# Learned estimates of DFT results for possibly hypothetical materials (not first-principles results)

The (100) surface of AlMo4Te4Se4 in F-43m (from the bulk band edges) was studied in ML-r2SCAN+rVV10, where its E_vac − E_VBM equals 5.2 eV.